Q: What does ML-r2SCAN+rVV10 give for IrO$_{2}$ (110) (rutile type) with a Fe (110) overlayer (remark: this method failed a lab check)?
A: The interfacial work of separation is 3.59 J/m^2.

Q: What does ML-r2SCAN+rVV10 give for B-terminated HfB$_{2}$ (0001) (aluminium diboride type) with an Au (111) overlayer (remark: this method failed a lab check)?
A: The interfacial work of separation is 2.84 J/m^2.